To the reader: each result here is what a machine-learned model estimates the named functional would give, not a calculation or measurement. Some random noise has been added.

Question: For the defect in diamond cubic Si (Fd-3m, #227) made by adding tungsten at an interstitial site to a vacant site bordered by two P in substitutional positions, what is the incremental binding energy (separate cluster and interstitial minus the combined complex, all neutral) in estimated HSE06? Answer: 2.87 eV.
With exchange and correlation described by estimated HSE06, the binding energy (positive = bound) for neutral pair from neutral constituents for C on Ge's site next to interstitial Mo in diamond-cubic Ge (Fd-3m) is 1.39 eV.
If you need the pair binding energy for neutral defects (> 0 is attractive) for Bi on Ge's site next to interstitial W in zinc-blende SiGe (F-43m, an ordered alloy), estimated HSE06 gives 0.7 eV.
Checked the estimated HSE06 pairing energy (> 0 is attractive) for neutral defects for the Sn–vacancy complex (Sn_Ge–V_Ge) in α-quartz germanium(IV) oxide and got 2.9 eV.
